Estimates, from a fitted model

compound | ML-estimated fundamental gap [electronvolts]
Mg$_{3}$La$_{0.4}$B$_{1.6}$O$_{6}$ 6.4
Tl$_{4}$Sn$_{0.02}$Ge$_{0.98}$P$_{4}$S$_{12}$ [C2/c, monoclinic] 2.5
PdSCl 1.3
DySF0.08Br0.92 3.3
CeEr$_{3}$S$_{6}$ 1.5
Ga$_{0.82}$Hg$_{0.1}$Sb$_{0.9}$Te$_{0.18}$ 0.62
K$_{0.2}$Na$_{3.8}$TiSe$_{4}$ 2.1
Zn0.2Cd0.8Rh2O4 1.9
KMn$_{0.85}$S$_{0.15}$As 0.67
CsPb$_{0.56}$Sn$_{0.44}$I$_{3}$ 1.3
VBiSe0.6S1.4O8 [P21/c] 2.1
AgAl$_{0.1}$Ga$_{0.9}$GeS$_{4}$ 2.9
NaGa$_{2.9}$In$_{0.1}$Se$_{5}$ 2.8
LiNb$_{0.2}$Ta$_{0.8}$O$_{3}$ 4.2
AgBeAs 0.65
Pb$_{2}$Bi$_{2}$Rb$_{11}$Br$_{21}$ 2.8
InHg$_{2}$AgS$_{4}$ 1.1
B$_{2}$GeTe$_{5}$ 0.8
AlBa$_{1.8}$NbO$_{6}$Sr$_{0.2}$ [Fm$\bar{3}$m, cubic] 3.8
Os0.97Br0.03Se2 1.2
Rh2S2.9Se0.1 0.72
Li0.05Zn0.95Ge1.1Ga0.9N3 [P63mc] 3.1
Y$_{0.52}$Al$_{0.48}$N [P6$_{3}$mc, hexagonal] 3.7
CuGeO$_{2}$ 2.3